Rough figures, taken from calculations and perturbed at random

* monoclinic ZrO2 (P21/c), Ge dopant on a Zr site complexed with a vacancy on the O sublattice: approximate HSE binding energy (> 0 is attractive) for Ge_{Zr}²⁻ + V_{O}⁰ ⇌ (Ge_{Zr}–V_{O})²⁻ 0.95 eV
* o-HfO2 (Pca21), Ti dopant on a Hf site: approximate HSE E(0/−) - E_VBM 4.09 eV
* 4H-SiC (P63mc), Be dopant on a Si site complexed with a Sc dopant on a Si site: approximate HSE (remark: Be_Si–Sc_Si can rearrange into a lower defect) binding energy (> 0 is attractive) for Be_{Si}²⁻ + Sc_{Si}⁻ ⇌ (Be_{Si}–Sc_{Si})³⁻ -0.81 eV
* θ-Al2O3 (C2/m), Ge_{i} diffusion, q=+4: approximate r²SCAN (remark: In r2SCAN a form with the displaced host atom further from the guest, or the host further rearranged, lies up to 0.2 eV below the lowest compact form) migration barrier along [0 1 0] 1.65 eV
* GaN, C dopant on a Ga site complexed with F at an interstitial site: approximate HSE (remark: C_Ga–F_i can rearrange into a lower defect; F_i can rearrange into a lower defect) binding energy (> 0 is attractive) for neutral defects 3.78 eV
* rutile SnO2 (P42/mnm), diffusion of the F_{O}-V_{O} complex, q=+3: approximate r²SCAN (remark: The guest and the vacancy have formal charges of one sign, so they may repel, and be kept together only by the definition) energy barrier for three-dimensional migration 1.02 eV
* hexagonal La2O3 (P-3m1), F on O's site next to N on O's site: approximate HSE (remark: F_O–N_O(+1) is lower with its parts further apart) E_CBM - E(+/0) 3.18 eV
* AlN, O dopant on a N site complexed with a N self-interstitial: approximate HSE (remark: the host may rearrange around O_N–N_i(+1)) E(+/0) - E_VBM 1.97 eV
* alpha-quartz SiO2 (P3221), Ga on Si's site next to interstitial H: approximate HSE E(0/2−) - E_VBM 6.28 eV
* β-Ga2O3, Ge dopant on a Ga site complexed with a Zn dopant on a Ga site: approximate HSE binding energy (> 0 is attractive) for Ge_{Ga}⁺ + Zn_{Ga}⁰ ⇌ (Ge_{Ga}–Zn_{Ga})⁺ 0.34 eV
* Si, Se at a substitutional site complexed with O at an interstitial site: approximate HSE binding energy (> 0 is attractive) for Se_{Si}⁺ + O_{i}⁰ ⇌ (Se_{Si}–O_{i})⁺ 0.33 eV
* ZnTe, N dopant on a Te site complexed with a vacancy on the Zn sublattice: approximate HSE (remark: N_Te–v_Zn can rearrange into a lower defect) binding energy (> 0 is attractive) for N_{Te}⁻ + V_{Zn}⁰ + h⁺ ⇌ (N_{Te}–V_{Zn})⁰ -0.1 eV
* anatase TiO2 (I41/amd), Ru_{i} diffusion, q=+2: approximate r²SCAN energy barrier for three-dimensional migration 1.47 eV
* h-BN, Al dopant on a B site complexed with a vacancy on the N sublattice: approximate HSE E_CBM - E(+/0) 2.74 eV
* ordered Hf0.5Zr0.5O2 (Pc), F dopant on an O site complexed with a Si dopant on a Hf site, long-range-ordered alloy: approximate HSE (remark: some electrons of F_O–Si_Hf(-3) may be the host's own; some electrons of Si_Hf(-2) may be the host's own) binding energy (> 0 is attractive) for F_{O}⁻ + Si_{Hf}²⁻ ⇌ (F_{O}–Si_{Hf})³⁻ 0.71 eV